Machine-learning estimates.

Ti<sub>6</sub>Al<sub>2</sub>N (titanium aluminum nitride) [I4/mmm, no. 139], neutral nitrogen vacancy, N-rich by ML-r2SCAN => defect formation energy 4.21 eV
RaYMn<sub>2</sub>O<sub>5</sub> (radium yttrium manganese oxide) [P4/nmm, no. 129], neutral radium vacancy, Ra-rich by ML-r²SCAN+U => defect formation energy 4.94 eV
Ca<sub>2</sub>CoNbO<sub>6</sub> (calcium cobalt niobium oxide) [Fm-3m, no. 225], neutral oxygen vacancy, O-rich by ML-r2SCAN => defect formation energy 4.20 eV
La<sub>4</sub>SiAsTe<sub>2</sub> [P2/m, no. 10], neutral tellurium vacancy, Te-rich by ML-r²SCAN+rVV10 => defect formation energy 4.50 eV
intermetallic Sc<sub>2</sub>TiRh<sub>5</sub>Y<sub>2</sub> [P4/mbm, no. 127], neutral rhodium vacancy, Rh-rich by ML-r2SCAN => defect formation energy 1.94 eV
Lu<sub>2</sub>Pb<sub>2</sub>O<sub>7</sub> (lutetium lead oxide) [P1, no. 1], neutral lead vacancy, Pb-rich by ML-r2SCAN => defect formation energy 6.20 eV
LiCuF<sub>3</sub> (lithium copper fluoride) [Cc, no. 9], neutral copper vacancy, Cu-rich by ML-r2SCAN => defect formation energy 3.56 eV
antiperovskite Ni<sub>3</sub>ZnC, neutral zinc vacancy, Zn-rich by ML-r2SCAN => defect formation energy 1.64 eV
intermetallic Ca<sub>2</sub>RuGa<sub>3</sub> [R-3m, no. 166], neutral gallium vacancy, Ga-rich by ML-r2SCAN => defect formation energy 1.74 eV
Cu<sub>2</sub>CdSnTe<sub>3</sub>S [Cm, no. 8], neutral copper vacancy, Cu-rich by ML-r²SCAN+rVV10 => defect formation energy 0.22 eV
Ti2BiO [I4/mmm], neutral Ti vacancy, Ti-rich by ML-r2SCAN => defect formation energy 0.41 eV
Y<sub>10</sub>Bi<sub>3</sub>Te<sub>3</sub> (yttrium bismuth telluride) [P-62m, no. 189], neutral bismuth vacancy, Bi-rich by ML-r2SCAN => defect formation energy 3.69 eV
Cu8Ga7NbO16 [P-62m], neutral Cu vacancy, Cu-rich by ML-r2SCAN => defect formation energy 0.14 eV
Si3N4 [Fd-3m], neutral Si vacancy, Si-rich by ML-r2SCAN => defect formation energy 10.22 eV
Tl2GeS [I-42d], neutral Ge vacancy, Ge-rich by ML-r²SCAN+rVV10 => defect formation energy 0.74 eV
NaTiTaO<sub>5</sub> (sodium titanium tantalum oxide) [C2/c, no. 15], neutral titanium vacancy, Ti-rich by ML-r2SCAN => defect formation energy 14.06 eV